Properties predicted by machine learning for possibly hypothetical materials (not calculations):

At the ML-r²SCAN+rVV10 level, Na2LuZnTeBr5 [C2/c] shows a predicted energy band gap of 2.89 eV.
According to ML-r²SCAN+rVV10, Bi2Mn6O9 [C2] has a predicted energy band gap of 0.46 eV.
According to ML-r²SCAN+U, Sr8MgZn3Os4O24 [P4/mmm] has a predicted energy band gap of 0.00 eV.
At the ML-r2SCAN level, GaRhPtSb [I-4m2] shows a predicted energy band gap of 0.00 eV.
According to ML-r²SCAN+rVV10, RbK2Rh9Zn3Sn8 [P-6m2] has a predicted energy band gap of 0.00 eV.
According to ML-r2SCAN, RhAl5(BO3)6 [P-3] has a predicted energy band gap of 2.74 eV.
At the ML-r2SCAN level, Li5Sr3BSi3O12 [P21] shows a predicted energy band gap of 3.52 eV.
At the ML-r2SCAN level, Ca2S3O8 [C2/c] shows a predicted energy band gap of 4.43 eV.
At the ML-r2SCAN level, SrLa8Cd2Sn2Ru2 [R3m] shows a predicted energy band gap of 0.00 eV.
According to ML-r2SCAN, BaMnS3 [C2/c] has a predicted energy band gap of 0.45 eV.
According to ML-r2SCAN, Zn3ScCoO6 [P2] has a predicted energy band gap of 1.42 eV.
At the ML-r²SCAN+rVV10 level, C16H16P2Se2 [P-1] shows a predicted energy band gap of 2.89 eV.